Rough figures, taken from calculations and perturbed at random.

Q: What is the approximate HSE06 metastable (+8/+7) transition level below the conduction band for a Ge-for-La substitution complexed with a N-for-O substitution in A-La2O3 (remark: Ge_La–N_O(+8) may not be converged)? A: 3.8 eV.
Next is a N-for-O substitution complexed with a Zr-for-Ga substitution in β-Ga2O3 (C2/m), where approximate HSE06 puts the metastable (+4/+3) transition level below the conduction band at about 3.41 eV.
Entry for a Sn-for-Ga substitution complexed with a H interstitial in wurtzite GaN (P6_3mc): approximate HSE06 metastable (+1/0) donor level below the conduction band = about 1.84 eV.
Evaluating the metastable (0/-1) acceptor level below the conduction band for an O-for-N substitution complexed with an O-for-N substitution in wurtzite AlN (P6_3mc) with approximate HSE06 gives about -0.03 eV.
[approximate HSE06] The metastable (-1/-2) double acceptor level below the conduction band for a Sr-for-La substitution complexed with the La vacancy in rhombohedral AlLaO3 (R-3c) (remark: Sr_La–v_La(-2) has rearranged away from the named sites; the host may rearrange around Sr_La–v_La(-2)) is 4.73 eV.
For a Si-for-La substitution complexed with the La vacancy in hexagonal La2O3 (P-3m1) (remark: Si_La–v_La can rearrange into a lower defect), we find the approximate HSE06 metastable (-2/-3) triple acceptor level below the conduction band to be 0.2 eV.
The metastable (+4/+3) transition level below the conduction band that approximate HSE06 assigns to a N-for-O substitution in monoclinic ZrO2 (P2_1/c) is 3.36 eV.
The approximate HSE06 metastable (+3/+2) triple donor level below the conduction band for interstitial O complexed with interstitial O in ordered Hf0.5Zr0.5O2 (Pc, an ordered alloy) is 4.62 eV.
The short answer is that the approximate HSE06 metastable (+4/+3) transition level below the conduction band for a C-for-O substitution complexed with an Y-for-Hf substitution in m-HfO2 is 4.6 eV.
Result for a C-for-O substitution complexed with a C-for-O substitution in m-ZrO2 (remark: a level of C_O–C_O may be missing), approximate HSE06 level, metastable (-1/-2) double acceptor level below the conduction band: about 1.18 eV.
Here the metastable (+3/+2) triple donor level below the conduction band for a N-for-O substitution complexed with the O vacancy in m-ZrO2 is given by approximate HSE06 as about 3.84 eV.
When a N-for-O substitution complexed with the In vacancy in ZnGaInO4 (P2/m, an ordered alloy) is treated with approximate HSE06, the metastable (-1/-2) double acceptor level below the conduction band is 0.2 eV.
